Estimated by a model fitted to DFT

With estimated HSE06, we obtain for a complex of an As_O substitution and Y replacing a Hf atom in monoclinic HfO2 in P21/c a binding energy when E_F lies at the conduction band's bottom of -0.21 eV.